| Compound | Space group | Method | Predicted energy gap [eV] |
|---|---|---|---|
| monoclinic Ba3Cr2ZrO9 (barium chromium zirconium oxide) | C2 | ML-r2SCAN+U | 0.76 |
| triclinic BaCa2LaPd intermetallic | P1 | ML-r²SCAN | 0.00 |
| triclinic C9H7N5 | P-1 | ML-r2SCAN+rVV10 | 3.20 |
| triclinic RaTa3RhO10 (radium tantalum rhodium oxide) | P-1 | ML-r²SCAN | 1.92 |